Machine-learning estimates, not calculations

Potassium at an interstitial site paired with antimony on a lattice site in germanium was studied in ML-HSE06, where its pairing energy for (Sb_{Ge}-K_{i})^{×} formed from Sb_{Ge}^{•} + K_{i}^{•} + 2 e⁻ (positive if bound) equals -0.07 eV.